# Approximate values from a learned model

Sr4FeNbO8 in Cmmm; ML-HSE06; estimated energy band gap 3.1 eV
monoclinic MnScMoS$_{7}$ (manganese scandium molybdenum sulfide) in C2/m, (1 3 1) facet; ML-r2SCAN+D4; electron work function 5.7 eV
rhombohedral AuInO$_{2}$ (gold indium oxide) in R$\bar{3}$m; ML-evGW0; estimated energy band gap 1.3 eV
rhombohedral InTi$_{3}$Se$_{6}$ (indium titanium selenide) in R$\bar{3}$, Ti/Se site exchange, charge: 0; ML-r2SCAN+rVV10; energy cost of swapping two nearby atoms 5.2 eV
Cu2GaAlTe2S2 in C2; ML-HSE06; estimated energy band gap 1.9 eV
hexagonal Sc$_{2}$SiBSe in P6$_{3}$/mmc, (10$\bar{1}$3) facet; ML-r2SCAN; electron work function 3.8 eV
melt-quenched amorphous Ge$_{38}$As$_{16}$Te$_{35}$Se$_{11}$; ML-r2SCAN (remark: a learned potential made the glass); ε(0) 22
Zr3SnO8 in P4/n; ML-r2SCAN; estimated energy band gap 4.2 eV
amorphous SiO2/HfO2 with an oxide layer of 75% Sc and 25% Rb; ML-r2SCAN (remark: a learned potential made the glass; this method failed a lab check; the HfO2 is largely crystalline); threshold voltage shift -0.68 V
cubic intermetallic FeIn$_{6}$Au in Fm$\bar{3}$m; ML-r2SCAN; K$_{0}$ 62 GPa
amorphous SiO2/HfO2 with an oxide layer of 75% Gd and 25% Ti; ML-r2SCAN (remark: a learned potential made the glass; this method failed a lab check; the HfO2 is largely crystalline); threshold voltage shift -0.32 V
amorphous As61Se39; ML-r2SCAN+D3 (remark: a learned potential made the glass); per-atom formation energy 0.0 eV atom⁻¹